ML-r2SCAN+rVV10 with HSE06 band edges gives P42/mnm GeO2(100) on Cmcm CaSO4(001) a valence band discontinuity ΔEv (positive if higher in the film) of -0.88 eV.
ML-r2SCAN+rVV10 with HSE06 band edges gives the cubic InAs(110)/orthorhombic Ba2In2O5(100) heterojunction a valence band discontinuity ΔEv (positive if higher in the film) of 0.72 eV.
ML-r2SCAN+rVV10 with HSE06 band edges predicts that P4/nmm AgLaOS(001) on I4/mmm Sr3Ti2O7(001) has a valence band discontinuity ΔEv (positive if higher in the film) of 1.05 eV.
ML-r2SCAN+rVV10 with HSE06 band edges gives the orthorhombic Ag5SbS4(010)/tetragonal OsAl2(001) heterojunction a valence band discontinuity ΔEv (positive if higher in the film) of -0.06 eV.
ML-r2SCAN+rVV10 with HSE06 band edges predicts that P212121 BeO2H2(001) on Pm-3m SrZrO3(100), fit 3 has a valence band discontinuity ΔEv (positive if higher in the film) of -1.87 eV.
ML-r2SCAN+rVV10 with HSE06 band edges predicts that the orthorhombic Cu3AsS4(010)/rhombohedral Cs2O(0001) heterojunction, fit 2 has a valence band discontinuity ΔEv (positive if higher in the film) of -0.22 eV.
ML-r2SCAN+rVV10 with HSE06 band edges predicts that the tetragonal CdSnP2(110)/orthorhombic Si2N2O(110) heterojunction has a valence band discontinuity ΔEv (positive if higher in the film) of 1.70 eV.
ML-r2SCAN+rVV10 with HSE06 band edges gives the cubic CsH(110)/tetragonal CuBS2(110) heterojunction a valence band discontinuity ΔEv (positive if higher in the film) of 1.49 eV.